Approximate values from a learned model (not first-principles results):

Within ML-r2SCAN, La₂Ru₂Ni₁₅ (011̄2) (R3̄m, rhombohedral) is found to have a surface energy γ of 1.96 J/m².

Within ML-r2SCAN+U, with HSE06's ε∞, SnFeP₂O₇ (P1̄, triclinic) is found to have a total (electronic + ionic) dielectric constant of 12.1.

Within ML-r2SCAN, LiWAl₂ (100) (I4/mmm, tetragonal) is found to have a work function of 3.90 eV.

Within ML-HSE06, Sr2Ca2Mg2TeWO12 (P3m1) is found to have a predicted band gap Eg of 4.51 eV.